Estimates, from a fitted model

Columns: ML-estimated formation enthalpy [eV atom⁻¹]; ML-estimated volume per atom [Å³]
PaSi: -0.59 21.3
ThCaO<sub>3</sub>: -3.7 15.24
ThGe<sub>2</sub>O<sub>6</sub>: -2.7 13.15
PtTh2: -0.9 26.9
UEu<sub>2</sub>Hf<sub>2</sub>O<sub>10</sub>: -3.7 13.40
PdGaU: -0.57 19.39
PuS<sub>2</sub>: -1.9 20.7